Wherever a method is named below, the value is a machine-learned estimate of what it would give, not a calculation or measurement. Some random noise has been added.

At the ML-r2SCAN level, the work of separation (relaxed separated slabs minus the joined interface, per unit area, with the impurity on its preferred side) for Pt(111) bonded to Al2SiO5(101) (andalusite structure) with 5.3e14 Al atoms per square centimetre in between (remark: not checked against measurements) is 1.2 J/m2.
For the Fe interstitial at the plane of contact between La (fcc) and Si(111) (remark: an idealized interface), we find the ML-r2SCAN minimum segregation energy (interface minus semiconductor interior, at the most favourable site) to be -1.8 eV.
We report the ML-r2SCAN best-site segregation energy for the Zn-on-Si substitution at the Mo3Si/Si(111) interface (remark: an idealized interface) as -1.7 eV.
In the ML-HSE06 description of a pair of adjacent defects in Ge (Fd-3m) comprising the Nb_i defect and the Cl-on-Ge substitution, the association energy (energy released on pairing, with all species neutral) is 1.9 eV.
The entry for the In(101)/Co2Si-type Ni2Si(210) junction incorporating F at an areal density of 2.4 nm^-2 (remark: not checked against measurements) records the ML-r2SCAN relaxed work of separation as 1.28 J/m2.
Checked the ML-r2SCAN interface segregation energy (referenced to the dopant inside the semiconductor, negative if the best interface site attracts it) for the Li_i defect placed at the Ga-on-Si(111) interface (remark: an idealized interface) and got -1.3 eV.
For a system consisting of one Bi atom in place of a host Si atom in the interfacial region of Nb/Si(110) (remark: an idealized interface), the ML-r2SCAN minimum segregation energy (interface minus semiconductor interior, at the most favourable site) is -0.8 eV.
In this work, the interface segregation energy for a substitutional As atom sitting between the LaSi2 film and the Ge(001) surface (remark: an idealized interface) at the ML-r2SCAN level is about -1.2 eV.
Turning to TiAl(101) on HfO2(001) (tetragonal zirconia structure) with a sheet density of 5.2e14 Mn atoms per cm² between them (remark: this method failed a lab check: a work of adhesion's change between two substrates), the ML-r2SCAN+rVV10 relaxed separation work (lower of the values for leaving the impurity on the film or on the substrate) amounts to about 1.89 J/m2.
The table lists the ML-HSE06 pair binding energy for one Sn atom in place of a host Zr atom and Sb on the O sublattice side by side in monoclinic ZrO2 (remark: all defects neutral) as 0.3 eV.
